Surrogate-model predictions for known or invented materials.

[ML-r2SCAN+rVV10] BaCdGe3Se5 (Cc), temperature: 300: κL (avg., isotopically pure, 300 K, r2SCAN-BTE) = 0.6 W m⁻¹ K⁻¹
[ML-r²SCAN] CsPO2S (P2_1/c): κL (avg., isotopically pure, 300 K, r2SCAN-BTE) = 0.5 W m⁻¹ K⁻¹
[ML-r²SCAN] SmVO4 (I4_1/amd), at 300 K: lattice thermal conductivity κ_pure of isotopically pure material = 9 W m⁻¹ K⁻¹
[ML-r²SCAN] BaAl2O4 (P1): κL (avg., isotopically pure, 300 K, r2SCAN-BTE) = 1.9 W m⁻¹ K⁻¹